Estimates from a network trained on simulations for materials that may not exist (not simulated directly):

crystal  space group  theory  product of resistivity and electron mean free path along the most favourable axis [×10⁻¹⁶ Ω m²]
tetragonal MgCu2Si2  I4/mmm  ML-r2SCAN  9.9
tetragonal Sc2Mg  I4/mmm  ML-r2SCAN  16.1